Predictions of a model fitted to DFT for possibly hypothetical materials

With ML-PBEsol, we obtain for Co3Ni (space group P63/mmc) a density of 9.5 g/cm³. With ML-r2SCAN, we obtain for Pd1 Pt2 Si1 (space group C2/m) a density of 14.7 g/cm³. Calculations on NaW2SbO8 (space group P1) with ML-r2SCAN+rVV10 yield a density of 6.68 g/cm³. Calculations on Be2 Hg1 I6 In2 (space group P-1) with ML-r2SCAN+rVV10 yield a density of 4.99 g/cm³. Calculations on Cl8 Ge4 I16 Ni1 Sn3 (space group P-1) with ML-r2SCAN yield a density of 3.92 g/cm³. Calculations on Ca1 Ge1 Sc2 Si1 (space group I4mm) with ML-r2SCAN yield a density of 3.29 g/cm³. With ML-r2SCAN, we obtain for Li4 Mg1 O3 (space group R-3m) a density of 2.49 g/cm³. Calculations on Cu9 O17 (space group P1) with ML-r2SCAN+U yield a density of 4.89 g/cm³. Calculations on Ga6 Mg1 S15 Sr5 (space group P21/c) with ML-r2SCAN yield a density of 3.55 g/cm³. Calculations on Sb1 Sn3 (space group I-4) with ML-PBEsol yield a density of 6.16 g/cm³. Calculations on Ba4 O1 S1 Se2 (space group Imma) with ML-r2SCAN+rVV10 yield a density of 5.01 g/cm³. Calculations on Be31 Fe1 O32 (space group Fmm2) with ML-r2SCAN yield a density of 3.05 g/cm³.